Compound, Symmetry, Case, Method, Surface formation energy [J/m^2]
KTaTe2, P63/mmc, (11-20) surface, ML-r2SCAN+rVV10, 0.44
trigonal FeRh11Bi36, P-3, (01-13) surface plane, ML-r2SCAN+rVV10, 0.87